# Surrogate-model predictions for known or invented materials (not calculations)

InPMo2O8 (R-3) | ML-r2SCAN+U shifted to the HSE06 gap | birefringence Δn at long wavelengths: 0.04
Pt<sub>4</sub>Mn<sub>3</sub>Pd (Pmmm, orthorhombic) | ML-r2SCAN | ω<sub>p</sub>,max: 4.8 eV
Mg<sub>4</sub>ScInGa<sub>4</sub>Pd<sub>10</sub> (P4/mbm, tetragonal) | ML-r2SCAN | ε<sub>2</sub>^inter(2 eV): 8
MgCuPtGa (F-43m, cubic) | ML-r2SCAN | electrical resistivity times electron MFP: 9 ×10⁻¹⁶ Ω m²
Nb3Hg2C2 (R-3m) | ML-r2SCAN | DOS at E<sub>F</sub>: 0.39 per eV per atom
CrGeVO<sub>6</sub> (P4<sub>2</sub>nm, tetragonal) | ML-r2SCAN+U shifted to the HSE06 gap | 589 nm absorption coefficient due to k-conserving transitions: 3 per μm
Co<sub>5</sub>MnAl<sub>6</sub> (Cmmm, orthorhombic) | ML-r2SCAN | ε<sub>2</sub>^inter(1.5 eV): 21
AlGe8Sb (Imm2) | ML-r2SCAN+rVV10 | estimated direct-gap volume deformation potential a<sub>V</sub>: -4.4 eV
Y<sub>2</sub>ZnFeBi<sub>2</sub>O<sub>9</sub> (P1, triclinic) | ML-r2SCAN+U and HSE06 | max. energy harvesting FoM: 8.4 GPa
BeSnAs2 (I-42d) | ML-r2SCAN | r2SCAN E<sub>g</sub> w/o SOC: 1.0 eV
C<sub>4</sub>H<sub>6</sub>SbN<sub>3</sub>O<sub>5</sub> (Pnma, orthorhombic) | ML-r2SCAN+rVV10 shifted to the HSE06 gap | refractive index n<sub>c</sub> at 589 nm: 1.8
Rb<sub>4</sub>IrO<sub>4</sub> (C2/m, monoclinic) | ML-r2SCAN | energy difference between the first and second conduction bands: 0.2 eV
triclinic Mn2Ag2PdPtO8 (No. 2) | ML-r2SCAN | phonon contribution to the Helmholtz free energy (T = 50 K): 64 meV atom⁻¹
Y<sub>3</sub>Zn<sub>4</sub>Si<sub>2</sub> (C2/m, monoclinic) | ML-r2SCAN | bulk modulus: 82 GPa
Ca<sub>3</sub>CuAg<sub>8</sub>F<sub>16</sub> (P2<sub>1</sub>, monoclinic) | ML-r2SCAN | c-axis hole effective mass: 10 mₑ
TiAl2S6 (P21/m) | ML-r2SCAN | E<sub>coh</sub>: 4.4 eV per atom
Zn<sub>3</sub>Fe<sub>2</sub>Sn<sub>2</sub> (R-3m, rhombohedral) | ML-r2SCAN | absorption cross section per unit volume of a small sphere in water from 700 to 1350 nm: 4.1 μm²/μm³
Be<sub>2</sub>Si<sub>5</sub>N<sub>8</sub> (Cc, monoclinic), at 300 kelvin | ML-r2SCAN | κ<sub>ph</sub>: 85 W/m-K
Hf<sub>2</sub>Pd<sub>9</sub>Sb (P4/mmm, tetragonal) | ML-r2SCAN | ε<sub>2</sub>^inter(1.5 eV): 28
Zn<sub>2</sub>MgWN<sub>4</sub> (I-42m, tetragonal) | ML-r2SCAN and HSE06 | highest electromechanical coupling k² in the thickness-shear mode: 1 %
Sr<sub>6</sub>Au<sub>5</sub>Bi (Immm, orthorhombic) | ML-r2SCAN | real relative permittivity (n² − k²) at 633 nm: -5
Ca<sub>6</sub>HfO<sub>8</sub> (I2<sub>1</sub>3, cubic) | ML-r2SCAN | largest phonon DOS gap: 23 cm⁻¹
ErGa<sub>2</sub> contact to Si (001), with segregated Ge | ML-r2SCAN with HSE06 band edges (remark: this method failed a lab check; 4f levels left out) | hole barrier height: 0.9 eV
RhRu2Zn2 (P-3m1) | ML-r2SCAN | bulk modulus: 213 GPa
CrTh<sub>4</sub>Zn<sub>3</sub> (P4/mmm, tetragonal) | ML-r2SCAN | second-order elastic constant C<sub>66</sub>: 46 GPa
RbFe(HAsO4)F2 (C2221) | ML-r2SCAN+U shifted to the HSE06 gap | energy at which direct absorption first reaches 10 per micrometre: 4.7 eV
Ba<sub>4</sub>Sr<sub>3</sub>Mg (P4/mmm, tetragonal) | ML-r2SCAN (remark: probably metallic, and in good metals electrons carry most of the heat) | amorphous limit of the lattice thermal conductivity: 0.22 W/m-K
In5Ga10Cu2Ni2Ge5 (Cmcm) | ML-r2SCAN | ε<sub>2</sub>^inter(0.75 eV): 101
CsGd<sub>2</sub>CuMo<sub>4</sub>O<sub>16</sub> (C2/c, monoclinic) | ML-r2SCAN | mean-field transition temperature T<sub>MF</sub>: 1.7 K
Fe<sub>2</sub>Mn<sub>3</sub>Ge (P-3m1, trigonal) | ML-r2SCAN | second-order elastic constant C<sub>13</sub>: 41 GPa
ZrAlGe (I4/mmm, tetragonal) | ML-r2SCAN | real relative permittivity (n² − k²) at 633 nm: 7
C<sub>15</sub>H<sub>20</sub>Cl<sub>2</sub>BRh (P2<sub>1</sub>/m, monoclinic) | ML-r2SCAN+rVV10 | m*<sub>DOS</sub>,h: 11 mₑ